Provenance: each value below was estimated by a machine-learned model emulating the named method, and none was calculated or measured. Some random noise has been added.

Checked the surrogate DFT (r2SCAN) relaxed work of separation (impurity left on the energetically preferred surface) for the copper (111)/alumina (0001) (corundum structure) boundary decorated with an amount of nitrogen equivalent to 0.23 ML (remark: not checked against measurements) and got 0.7 J/m^2.
We consider an interface holding carbon at an areal density of 5.9 nm^-2 between indium (101) and tantalum nitride (10-10) (tungsten carbide structure) (remark: not checked against measurements), for which the surrogate DFT (r2SCAN) relaxed adhesion energy (work per area to split the interface, minimized over which surface keeps the impurity) is 0.6 J/m^2.
What does surrogate DFT (r2SCAN) give for the interfacial work of separation of AgMg (110) in contact with N-terminated ditantalum nitride (11-21) (ε-Fe2N structure) across an interface containing an amount of hydrogen equivalent to 0.64 ML (remark: not checked against measurements)? about 0.86 J/m^2.
Note on the nickel (111)/Hf-terminated strontium hafnate (010) (orthorhombic perovskite structure) junction incorporating 12.0 atoms of aluminum per square nanometre (remark: this method failed a lab check: a work of adhesion's change between two substrates): relaxed work of separation with surrogate r2SCAN+rVV10 is about 1.5 J/m^2.
Surrogate r2SCAN+rVV10 work of separation for W-terminated ditungsten boride (001) (CuAl2 structure) coated with bismuth (0001), with oxygen at 1.57 monolayer coverage at the boundary (remark: this method has passed no lab check, and failed one on pairs that react): about 0.9 J/m^2.
Surrogate r2SCAN+rVV10 | the silver (001)/hafnium germanate (001) (scheelite structure) stack with 4.3 atoms of fluorine per square nanometre between the layers (remark: this method failed a lab check: a work of adhesion's change between two substrates) | work of separation after relaxation | about 0.9 J/m^2
Note that the surrogate DFT (r2SCAN) relaxed separation work (lower of the values for leaving the impurity on the film or on the substrate) for the tungsten (110)/aluminum fluoride (01-12) (rhombohedral trifluoride structure) interface with nitrogen at an areal density of 12.5 nm^-2 (remark: not checked against measurements) is 0.4 J/m^2.
The value we adopt for the surrogate r2SCAN+rVV10 work of adhesion (energy per area to part the interface into relaxed surfaces, leaving the impurity where the energy is lower) of bismuth (0001) deposited over nitrogen at an areal density of 4.1 nm^-2 on Ta-terminated Ta2AlC (0001) (211 MAX structure) (remark: this method has passed no lab check, and failed one on pairs that react) is 1.0 J/m^2.
What does surrogate DFT (r2SCAN) give for the work of separation of a layer of titanium nitride (001) on a substrate of tantalum nitride (001) (rock salt structure) with chlorine at 9.1 atoms per nm² sandwiched between them (remark: not checked against measurements)? 0.7 J/m^2.
